Estimated by a model fitted to DFT

F-43m AlP(110) grown on Immm Sr2PdO3(001) by estimated r2SCAN+rVV10 -> W_sep 0.99 J m⁻²
Fm-3m Xe(110) grown on P4_2/nmc HfO2(100) by estimated r2SCAN+rVV10 -> W_sep 0.24 J m⁻²
Fm-3m Rh(110) grown on I4/mcm AgAuF4(100) by estimated r2SCAN+rVV10 (remark: this method failed a lab check: work of separation) -> W_sep 1.75 J m⁻²
Pnma LaYO3(001) grown on Imma Zn2SnO4(010) [spinel (110)] by estimated r2SCAN+rVV10 -> W_sep 2.27 J m⁻²
P63/mmc Nb4AlC3(0001) on Pm-3n Nb3Sn(110) by estimated r2SCAN+rVV10 -> W_sep 4.28 J m⁻²
Pnma SrH2(011) grown on Pnnm FeSe2(010) by estimated r2SCAN+rVV10 -> W_sep 0.91 J m⁻²
Pm-3m FeNi3(111) on Fm-3m GeTe(100) by estimated r2SCAN+rVV10 (remark: this method failed a lab check: work of separation) -> W_sep 2.38 J m⁻²
Ag(001)/Si-terminated Ti3SiC2(0001) (312 MAX structure) by estimated r2SCAN+rVV10 (remark: this method has passed no lab check, and failed one on pairs that react) -> W_sep 2.25 J m⁻²
Pca21 CoAsS(100) on Fm-3m NaH(100) by estimated r2SCAN+rVV10 -> W_sep 0.4 J m⁻²
Fm-3m LuS(100) on Pm-3m Cu3Au(111) by estimated r2SCAN+rVV10 -> W_sep 2 J m⁻²
Fm-3m KCl(110) on Pnma YScO3(100) by estimated r2SCAN+rVV10 -> W_sep 0.65 J m⁻²
Cu3Au(111)/HfGeO4(001) (scheelite structure) by estimated r2SCAN+rVV10 (remark: this method failed a lab check: a work of adhesion's change between two substrates) -> W_sep 0.76 J m⁻²
Pm-3m NiAl(110) grown on Cmcm Zr3AlN(001) by estimated r2SCAN+rVV10 -> W_sep 3.12 J m⁻²
Pm-3n Nb3Au(111) grown on P4_2/mnm TaO2(100) by estimated r2SCAN+rVV10 -> W_sep 2.49 J m⁻²
C2/m TaTe2(20-1) grown on C2/m Zn2V2O7(110) by estimated r2SCAN+rVV10 (remark: this method failed a lab check: work of separation) -> W_sep 0.28 J m⁻²
Ima2 Ca2Al2O5(010) grown on P6_3mc AlN(11-20) by estimated r2SCAN+rVV10 -> W_sep 2.64 J m⁻²
P4/mmm Ba2Nb5O9(001) grown on P6/mmm LaZn5(10-10) by estimated r2SCAN+rVV10 -> W_sep 1.92 J m⁻²
Al3Sc(111)/TiO2(001) (anatase structure) by estimated r2SCAN+rVV10 (remark: this method failed a lab check: a work of adhesion's change between two substrates) -> W_sep 1.57 J m⁻²
Pcca BiGaO3(100) on Pmc21 AlInN2(010) [wurtzite (10-10)] by estimated r2SCAN+rVV10 -> W_sep 2.06 J m⁻²
Pnma TiB(001) grown on I4/m Ti5Te4(110) by estimated r2SCAN+rVV10 -> W_sep 1.88 J m⁻²
Ce(111)/HfO2(111) (baddeleyite structure) by estimated r2SCAN+rVV10 (remark: this method failed a lab check: a work of adhesion's change between two substrates) -> W_sep 1.85 J m⁻²
Fm-3m Ni(111) grown on P6_3mc GaN(0001)A by estimated r2SCAN+rVV10 (remark: this method failed a lab check: work of separation) -> W_sep 3.42 J m⁻²
Pt(111)/W-terminated WC(0001) (tungsten carbide structure) by estimated r2SCAN+rVV10 (remark: this method has passed no lab check, and failed one on pairs that react) -> W_sep 5.69 J m⁻²
Sr(001)/MoC(10−11) (tungsten carbide structure) by estimated r2SCAN+rVV10 (remark: this method has passed no lab check, and failed one on pairs that react) -> W_sep 1.79 J m⁻²
P6/mmm YSi2(11-20) grown on Pnma SnS(100) by estimated r2SCAN+rVV10 (remark: this method failed a lab check: work of separation) -> W_sep 0.58 J m⁻²
Li(110) on TiAl-ended Ti3AlC(111) (antiperovskite structure) by estimated r2SCAN+rVV10 (remark: this method has passed no lab check, and failed one on pairs that react) -> W_sep 1.83 J m⁻²
Cmc2_1 Bi2GeO5(110) grown on Pnma CaZrO3(100) by estimated r2SCAN+rVV10 -> W_sep 1.62 J m⁻²
Fm-3m La(110) grown on Fm-3m VH2(110) by estimated r2SCAN+rVV10 -> W_sep 2 J m⁻²
Pm-3m ThRh3(100) grown on P-4m2 InGaP2(100) [zincblende (110)] by estimated r2SCAN+rVV10 (remark: this method failed a lab check: work of separation) -> W_sep 4.22 J m⁻²
Pnma BaCeO3(001) grown on P-4m2 InGaSb2(100) [zincblende (110)] by estimated r2SCAN+rVV10 -> W_sep 1.12 J m⁻²
R-3 CaSnO3(0001) grown on Fd-3m Co3O4(111) by estimated r2SCAN+rVV10 -> W_sep 1.82 J m⁻²
P4_2/mnm MoO2(101) grown on I-42d SiO2(101) by estimated r2SCAN+rVV10 (remark: this method failed a lab check: work of separation) -> W_sep 2.79 J m⁻²